Estimated by a model fitted to DFT

estimated r2SCAN+rVV10 gives an Ir(111)/B-terminated ScB$_2$(11−21) (aluminium diboride type) stack (remark: this method has passed no lab check, and failed one on pairs that react) a work of separation of 5.3 J/m².
estimated r2SCAN+rVV10 gives a film of orthorhombic WTe$_2$(001) on cubic InSb(111)A (remark: this method failed a lab check: work of separation) a work of separation of 0.3 J/m².
estimated r2SCAN+rVV10 predicts that an In(101)/YB$_2$(10−11) (aluminium diboride type) stack (remark: this method has passed no lab check, and failed one on pairs that react) has a work of separation of 1.9 J/m².
estimated r2SCAN+rVV10 gives Zn(0001) on TiSi-ended Ti5Si3(10−11) (Mn5Si3 structure) (remark: this method has passed no lab check, and failed one on pairs that react) a work of separation of 2.4 J/m².
estimated r2SCAN+rVV10 predicts that a film of rhombohedral RbDyO$_2$(0001) on orthorhombic LaYO$_3$(001) has a work of separation of 0.3 J/m².
estimated r2SCAN+rVV10 gives a film of fcc Cu(111) on orthorhombic Cd$_2$GeAs$_4$(100) (remark: this method failed a lab check: work of separation) a work of separation of 1.7 J/m².
estimated r2SCAN+rVV10 gives Pnma BaCu2Se2(100) on I4/mmm K2UO4(001) a work of separation of 0.7 J/m².
estimated r2SCAN+rVV10 gives P6/mmm YSi2(11-20) on Pnma NiGe(101) a work of separation of 2.4 J/m².
estimated r2SCAN+rVV10 gives a film of cubic LaRu$_2$(111) on FeSi-type PdGa(110) a work of separation of 3 J/m².
estimated r2SCAN+rVV10 predicts that a film of face-centered cubic Pb(111) on L12 Ni$_3$Si(110) has a work of separation of 2.8 J/m².
estimated r2SCAN+rVV10 predicts that a film of 413 MAX phase AlTi$_4$N$_3$(0001) on trigonal GeO$_2$(10-11) (remark: this method failed a lab check: work of separation) has a work of separation of 3.4 J/m².
estimated r2SCAN+rVV10 predicts that a film of B1 ThSe(100) on SnSe(100) (Pnma) (remark: this method failed a lab check: work of separation) has a work of separation of 0.7 J/m².